Crystal & Space group & Functional & G [GPa] \\
\hline
PdAl2Ca3SeO11 & C2/m, No. 12 & ML-r2SCAN & 86 \\
TaV4Sr14LiO20 & P-1, No. 2 & ML-r²SCAN+U & 64 \\
Fe7OF18 & P-1, No. 2 & ML-r²SCAN+U+rVV10 & 36.0 \\
Ca2LaNi5 & P-3m1 & ML-r²SCAN+rVV10 & 23.4 \\
Zr2Hf4N3 & C2/m, No. 12 & ML-r2SCAN & 99 \\
Zn2CeYO5 & Pnma & ML-r²SCAN+U & 55 \\
Cd2Si4GeO12 & R-3c, No. 167 & ML-r²SCAN+rVV10 & 68 \\
Sr2Pd4GeGa3 & P-4m2, No. 115 & ML-r2SCAN & 20.9 \\